Estimates for ideal, clean interfaces

compound & method & remark & result \\
\hline
R$\bar{3}$m antimony(0001) covered by Fm$\bar{3}$m titanium carbide (100) & ML-estimated r²SCAN+rVV10 & - & interface separation energy 0.72 J m⁻² \\
osmium(0001)/hafnium carbide (001) & ML-estimated r²SCAN+rVV10 & this method has passed no lab check, and failed one on pairs that react & work of interfacial separation per unit area 3.42 J m⁻² \\
R$\bar{3}$c alumina(01$\bar{1}$2) covered by Cmcm indium vanadate (011) & ML-estimated r²SCAN+rVV10 & - & interface separation energy 1.11 J m⁻² \\
Ibam silicon disulfide (100) covered by R$\bar{3}$m NaHoS$_{2}$(10$\bar{1}$4) & ML-estimated r²SCAN+rVV10 & - & interface separation energy 0.17 J m⁻² \\